| formula | space group | functional | remark | result |
|---|---|---|---|---|
| BaSb2Zn4 | R-3m | ML-r²SCAN | - | free-carrier plasma frequency 3.13 eV |
| SiSrYOx glass (Si:Sr:Y = 50:36:14) | - | ML-r²SCAN | a learned potential made the glass | estimated band gap including tail states 4.39 eV |
| 4H-SiC/a-B0.9Lu0.1O1.5 interface | - | ML-r2SCAN with hybrid band edges | a learned potential made the glass; this method failed a lab check | CBM of B0.9Lu0.1O1.5 relative to 4H-SiC 2.98 eV |
| S11Y6 | P2/c | ML-HSE | - | estimated bandgap energy 1.31 eV |